Predictions of a model fitted to DFT:

Sn$_2$Ni$_2$Ho$_2$Sr (space group P-31m) / ML-DFT-r2SCAN / width of hyperbolic range: 0.00 eV
W$_2$ScKO$_8$ (space group P-3m1) / ML-GW (G0W0@r²SCAN) / predicted band gap with spin-orbit coupling: 7.0 eV